Estimated by a model fitted to DFT

3C-GaP, 1NN complex of the Li_Ga substitutional defect with Al on the Ga sublattice; surrogate HSE06; binding energy (positive if they attract) (Al_Ga(0) + Li_Ga(-1) → Al_Ga–Li_Ga(-1)): 0.05 eV